F9 Ga2 In1 (P321) / ML-r²SCAN shifted to the HSE06 gap / estimated absorption onset relative to the band gap 0.280 eV